{"formula": "amorphous Sb28Y11B61", "xc": "ML-r²SCAN with HSE06's shift", "remark": "a learned potential made the glass; this method failed a lab check", "estimated Tauc optical gap [eV]": 1.80}
{"formula": "glassy Si0.54Al0.29Ge0.17O1.855", "xc": "ML-r²SCAN with HSE06's shift", "remark": "a learned potential made the glass; this method failed a lab check", "estimated Tauc optical gap [eV]": 5.53}
{"formula": "glassy Si0.43Y0.33Ti0.24O1.835", "xc": "ML-r²SCAN with HSE06's shift", "remark": "a learned potential made the glass; this method failed a lab check", "estimated Tauc optical gap [eV]": 4.53}
{"formula": "amorphous Si63Al19Mg15B3 oxide", "xc": "ML-r²SCAN with HSE06's shift", "remark": "a learned potential made the glass; this method failed a lab check", "estimated Tauc optical gap [eV]": 6.55}
{"formula": "amorphous Si44Al29Hf27 oxynitride with 12% N", "xc": "ML-r²SCAN with HSE06's shift", "remark": "a learned potential made the glass; this method failed a lab check", "estimated Tauc optical gap [eV]": 5.12}
{"formula": "amorphous Si66Al20La11Ti3 oxide", "xc": "ML-r²SCAN with HSE06's shift", "remark": "a learned potential made the glass; this method failed a lab check", "estimated Tauc optical gap [eV]": 5.44}
{"formula": "glassy Si0.68La0.16Hf0.16O1.92", "xc": "ML-r²SCAN with HSE06's shift", "remark": "a learned potential made the glass; this method failed a lab check", "estimated Tauc optical gap [eV]": 6.37}
{"formula": "glassy W0.28Si0.28Te0.44", "xc": "ML-r²SCAN with HSE06's shift", "remark": "a learned potential made the glass; this method failed a lab check", "estimated Tauc optical gap [eV]": 1.41}
{"formula": "glassy Ta0.42Ge0.24Ti0.23Zr0.11O2.21", "xc": "ML-r²SCAN with HSE06's shift", "remark": "a learned potential made the glass; this method failed a lab check", "estimated Tauc optical gap [eV]": 4.50}
{"formula": "glassy P0.66Hf0.2Ba0.14O2.19", "xc": "ML-r²SCAN with HSE06's shift", "remark": "a learned potential made the glass; this method failed a lab check", "estimated Tauc optical gap [eV]": 6.73}
{"formula": "glassy Ge0.19Se0.69S0.12", "xc": "ML-r²SCAN with HSE06's shift", "remark": "a learned potential made the glass; this method failed a lab check", "estimated Tauc optical gap [eV]": 1.79}
{"formula": "glassy Zn0.59Ge0.28Hf0.13O1.41", "xc": "ML-r²SCAN with HSE06's shift", "remark": "a learned potential made the glass; this method failed a lab check", "estimated Tauc optical gap [eV]": 3.44}
{"formula": "amorphous Mo60Ta20Ba20 oxide", "xc": "ML-r²SCAN with HSE06's shift", "remark": "a learned potential made the glass; this method failed a lab check", "estimated Tauc optical gap [eV]": 4.21}
{"formula": "amorphous La59Zr41 oxynitride with 38% N", "xc": "ML-r²SCAN with HSE06's shift", "remark": "a learned potential made the glass; this method failed a lab check", "estimated Tauc optical gap [eV]": 3.12}
{"formula": "glassy Si0.55Al0.23Zr0.22O1.885", "xc": "ML-r²SCAN with HSE06's shift", "remark": "a learned potential made the glass; this method failed a lab check", "estimated Tauc optical gap [eV]": 5.77}
{"formula": "glassy Bi0.78B0.22O1.5", "xc": "ML-r²SCAN with HSE06's shift", "remark": "a learned potential made the glass; this method failed a lab check", "estimated Tauc optical gap [eV]": 3.26}